Estimates, from a fitted model

# ML-estimated Poisson's ratio; ML-estimated Young's modulus [GPa]; ML-estimated formation enthalpy [eV per atom]
H6C6NCl3 0.32, 12, -0.15
titanium vanadium strontium nitride (Ti2V3Sr4N) 0.28, 48, -0.21
neodymium calcium gallium oxide (Nd2CaGa2O7) 0.28, 180, -3.12
BaCaGa2O5 0.29, 130, -2.73
Rb3Lu2CBr3Cl2 0.27, 35, -1.80
Hf0.05Zr4Ti0.95SiN4 0.24, 330, -1.70
iodine trifluoride 0.25, 23, -1.33
Ag2Se0.95O0.05 0.41, 36, -0.13
intermetallic MoSn 0.27, 200, -0.01
aluminum bismuth sulfide (AlBiS3) 0.26, 49, -0.80
divanadium pentasulfide 0.24, 62, -0.83
Ti2AsSe 0.24, 160, -1.13
La1.25Nd0.75Zr2O7 0.28, 210, -3.85
CrHfON 0.28, 250, -1.97
intermetallic ZrPt2 0.36, 180, -1.02
aluminum silicide (AlSi2) (I4/mmm) 0.29, 100, 0.04
Gd0.73Sc1.27Se3 0.27, 80, -1.97
LaCo15Si4Ni3B6 0.28, 260, -0.42
Ti3AlON 0.23, 270, -1.75
Ag2Se0.06S0.94 0.42, 27, -0.12
intermetallic AuPt 0.39, 140, 0.03
osmium iodide (OsI4) 0.27, 21, -0.05
Ge2Mo5Si 0.29, 300, -0.26
Sb1.1As0.9 0.24, 69, -0.04
Li3Ge2 0.22, 64, -0.32
europium hafnium silicide (Eu2HfSi2) 0.22, 100, -0.72
intermetallic Ru3Pb 0.36, 170, 0.29
Ba0.92Ni4Sb9.2Sn2.8 0.27, 110, -0.31
Al0.48Ge0.32Co6.32Mo0.88 0.30, 240, -0.08
intermetallic MgSn2 0.34, 44, -0.14
SrH2O2 0.24, 48, -2.01
Re3GeB 0.31, 340, -0.16